Properties predicted by machine learning for known or invented materials:

[ML-r2SCAN] monoclinic Fe₂Y₂Si₂C (C2/m): bare intraband plasma frequency ħω_p = 1.80 eV
[ML-r2SCAN] rhombohedral PtSm₂K₂O₇ (R-3c): first moment of the normalized phonon density of states = 285 cm-1
[ML-r2SCAN+rVV10] amorphous Si60Ca29B11 oxynitride with 82% N (remark: a learned potential made the glass): average coordination number of the cations = 4.46
[ML-r2SCAN+U] orthorhombic VMgO₃ (Cmcm), 300 K: median phonon mean free path for heat conduction = 59 nm
[ML-r2SCAN+rVV10] C15H18AtNO (P-1): average volume per atom = 9.83 Å^3/atom
[ML-r2SCAN] orthorhombic Hf₄Rh₄Y₃ (Imm2): elastic constant C66 = 43.0 GPa
[ML-r2SCAN] monoclinic In₂CuPd₈ (C2/m): degree of spin polarization of the current = 20 %
[ML-r2SCAN+U] cubic Sn₃MnCa₄O₁₂ (Im-3m): d ln μ/d ln V of the magnetic moment μ = 0.47
[ML-r2SCAN] orthorhombic Cr₂BiGdO₆ (Pmn2₁): largest piezoelectric energy harvesting (PEH) figure of merit = 2.26 GPa
[ML-r2SCAN] MgTi2 (P6/mmm): lowest principal unscreened plasma frequency = 2.21 eV
[ML-r2SCAN] triclinic Ba₁₀N₅ClF₄ (P-1), 300 K: polycrystalline lattice thermal conductivity (100 nm grain size) = 0.84 W/m-K
[ML-r2SCAN+rVV10 shifted to the HSE06 gap] rhombohedral GdHCl₂ (R3m): birefringence (λ = 589 nm) = 0.098
[ML-PBEsol] tetragonal LaAs₂Ru₂Au₃O₁₂ (I-4): Fermi-level spin polarization magnitude = 5.6 %
[ML-r2SCAN+U] SrIrSbO6 (P-31c), at 300 K: lattice thermal diffusivity αL = 2.91 mm²/s
[ML-r2SCAN] tetragonal Ru₂Y₂Si₂N (I-42m): Fermi-level density of states = 0.442 per eV per atom
[ML-r2SCAN+U] triclinic W₂PbZn₂Ba₃O₁₂ (P-1): formation energy per atom including spin-orbit coupling = -2.47 eV per atom
[ML-r2SCAN] Ca2CoSb2 (I4/mmm): optical absorption per unit volume of a small spherical particle in water between 700 and 1350 nm = 6.64 μm²/μm³
[ML-DD-r2SCANH with spin-orbit coupling] orthorhombic Ac₄SbO₄F (Cmmm): lowest direct band-to-band transition energy minus band gap in DD-r2SCANH = 0.031 eV
[ML-HSE06] KTlZnCl6 (P-31c): predicted minimum vertical band gap in the presence of SOC = 3.74 eV
[ML-r2SCAN] hexagonal BiBO₃ (P6₃22): mean longitudinal optical phonon energy = 51.4 meV
[ML-r2SCAN+rVV10] CsF(100) [Fm-3m] grown on Ag₂GeS₃(110) [Cmc2₁]: interface dipole = -1.61 eV
[ML-r2SCAN] tetragonal Cu₂Bi₂YO₄S₂ (I4/mmm): plasma frequency along the direction where it is highest = 2.14 eV
[ML-r2SCAN] orthorhombic Ir₁₀Cu₅La₆Ca₉ (Pnma): Young's modulus of elasticity = 75 GPa
[ML-r2SCAN] orthorhombic Nb₈Mn (Imm2): wavelength of the reflectance dip = 430 nm